# Machine-learning estimates for materials that may not exist

Crystal, Functional, Estimated first layer's gap [eV]
interface of MgSe with Mg₀.₆₂₅Hg₀.₃₇₅Se (substrate: AlSb(110)), ML-HSE06 + SOC, 2.87